{"compound": "ZrO2 with a Mg3Sb metal gate", "method": "ML-DFT-r2SCAN", "remark": "a learned potential made the glass; this method failed a lab check", "EWF [eV]": 3.47}
{"compound": "crystalline Ru3Nb on amorphous HfO2 with 7 O/nm² between them", "method": "ML-DFT-r2SCAN", "remark": "a learned potential made the glass; this method failed a lab check", "EWF [eV]": 4.85}
{"compound": "HfSiO4 with a crystalline Y metal gate, with 4.5 interfacial O atoms per nm²", "method": "ML-DFT-r2SCAN", "remark": "a learned potential made the glass; this method failed a lab check", "EWF [eV]": 3.66}
{"compound": "SiO2 with a crystalline Fe3TaN4 metal gate", "method": "ML-DFT-r2SCAN", "remark": "a learned potential made the glass; this method failed a lab check", "EWF [eV]": 4.00}